CaGa2O4 in P-1, (011) surface
functional: ML-r2SCAN
ionization energy: 6.41 eV

(112) Ga₇In₂₁La₂P₃₂Zn₃ surface in P4̄m2
functional: ML-r2SCAN+rVV10
ionization energy: 5.23 eV

Gd3TlSe4S2 in P-1, (001) surface
functional: ML-r2SCAN
ionization energy: 5.66 eV

(001) BaLaMgO₆Ru surface in Cm
functional: ML-r2SCAN+rVV10
ionization energy: 3.65 eV

(011̄2) BiMg₂S₈Sc₃ surface in R3̄m
functional: ML-r2SCAN+rVV10
ionization energy: 6.01 eV

(010) Au₄Ga₂O₉ surface in Cmcm
functional: ML-r2SCAN
ionization energy: 6.92 eV

(100) Mn₂S₈Ti₃ surface in C2/m
functional: ML-r2SCAN+D4
ionization energy: 5.01 eV

(0001) Ag₂CaGeSe₄ surface in R3
functional: ML-r2SCAN+rVV10
ionization energy: 5.29 eV

(210) AsLi₃O₄ surface in Pnma
functional: ML-r2SCAN
ionization energy: 6.61 eV

(110) Ge₂O₇Sc₂ surface in C2/m
functional: ML-r2SCAN
ionization energy: 7.69 eV

(130) AuRbS₃Th surface in Cmcm
functional: ML-r2SCAN
ionization energy: 4.58 eV

(110) As₂CdGe surface in I4̄2d
functional: ML-r2SCAN
ionization energy: 5.20 eV

CsAgMoSe4 in P4/n, (100) surface
functional: ML-r2SCAN+rVV10
ionization energy: 5.32 eV

(010) FeO₄V surface in P1̄
functional: ML-r2SCAN
ionization energy: 7.16 eV

(011̄1) O₆S₂Sn surface in P3̄
functional: ML-r2SCAN+rVV10
ionization energy: 7.02 eV

(100) AgGaGeS₄ surface in I4̄
functional: ML-r2SCAN
ionization energy: 6.37 eV